Output of a DFT surrogate for materials that may not exist (not calculations):

When HfNi2Si2/ZnO(10-10) is calculated with ML-r2SCAN with HSE06 band edges (remark: this method failed a lab check), the n-type SBH is -0.31 eV.
When LuB2/GaP(100) is calculated with ML-r2SCAN with HSE06 band edges (remark: this method failed a lab check), the n-type SBH is 0.93 eV.
When GdB6/c-BN(001) is calculated with ML-r2SCAN with HSE06 band edges (remark: this method failed a lab check; 4f levels left out), the n-type SBH is 2.78 eV.
When IrTe2/InAs(100) is calculated with ML-r2SCAN with HSE06 band edges (remark: this method failed a lab check), the n-type SBH is -0.28 eV.
When TaPt3 on GaSb(001) is calculated with ML-r2SCAN with HSE06 band edges (remark: this method failed a lab check), the n-type SBH is 0.43 eV.
When ZrPd3/AlGaN2(0001) is calculated with ML-r2SCAN with HSE06 band edges (remark: this method failed a lab check), the n-type SBH is 1.96 eV.
When YGa2 on Si(110), with segregated Sr is calculated with ML-r2SCAN with HSE06 band edges (remark: this method failed a lab check), the n-type SBH is 0.45 eV.
We ran ML-r2SCAN with HSE06 band edges on Nb5Sb4 on O-terminated diamond(110) (remark: this method failed a lab check) and found that its n-type SBH is 3.30 eV.
We ran ML-r2SCAN with HSE06 band edges on Er3Si5/β-Ga2O3(100) (remark: this method failed a lab check; 4f levels left out) and found that its n-type SBH is 0.01 eV.
When ZrPt3/GaN(10-10) is calculated with ML-r2SCAN with HSE06 band edges (remark: this method failed a lab check), the n-type SBH is 1.10 eV.
When Mg2Au/Si(110), with Er segregated at the interface is calculated with ML-r2SCAN with HSE06 band edges (remark: this method failed a lab check; 4f levels left out), the n-type SBH is 0.50 eV.
We ran ML-r2SCAN with HSE06 band edges on RuB2/AlSb(001) (remark: this method failed a lab check) and found that its n-type SBH is 0.89 eV.